Machine-learning estimates, not calculations

## P63/mmc Cr2AlC(10-10) on Cmcm KCuO2(110)
estimated r²SCAN+rVV10 results
remark: this method failed a lab check: work of separation
W_sep: 1.3 J/m²

## nickel monosilicide (011) (Pnma) grown on Ba₂ZnAs₂(110) (Ibam)
estimated r²SCAN+rVV10 results
remark: this method failed a lab check: work of separation
W_sep: 1.36 J/m²

## LaNi₂(111) (Fd-3m) grown on Sc₃InN(110) (Pm-3m)
estimated r²SCAN+rVV10 results
W_sep: 2.62 J/m²

## P6/mmm YGa2(10-11) on C2/m Nb6C5(110)
estimated r²SCAN+rVV10 results
W_sep: 2.59 J/m²

## PtSn₂(111) (Fm-3m) grown on SrMg₂Sb₂(0001) (P-3m1)
estimated r²SCAN+rVV10 results
remark: this method failed a lab check: work of separation
W_sep: 1.28 J/m²

## P6/mmm NdGa2(0001) on Pnma Cd2GeAs4(100)
estimated r²SCAN+rVV10 results
remark: this method failed a lab check: work of separation
W_sep: 2.14 J/m²

## dicobalt boride (110) (I4/mcm) grown on TiTc(100) (Pm-3m)
estimated r²SCAN+rVV10 results
W_sep: 4.83 J/m²

## I4/mmm TiAl3(001) on Cmcm BaPd(111)
estimated r²SCAN+rVV10 results
W_sep: 2.27 J/m²

## P63mc Ru7B3(0001) on Im-3m Cr(111)
estimated r²SCAN+rVV10 results
W_sep: 5.25 J/m²

## strontium(10-11) (P6₃/mmc) grown on BaAgP(0001) (P6₃/mmc)
estimated r²SCAN+rVV10 results
remark: this method failed a lab check: work of separation
W_sep: 0.95 J/m²

## scandium dodecaboride (100) (Fm-3m) grown on titanium diboride (0001) (P6/mmm)
estimated r²SCAN+rVV10 results
W_sep: 5.82 J/m²

## tantalum nitride (10-10) (P-6m2) grown on yttrium fluorosulfide (10-10) (P6₃/mmc)
estimated r²SCAN+rVV10 results
remark: this method failed a lab check: work of separation
W_sep: 0.46 J/m²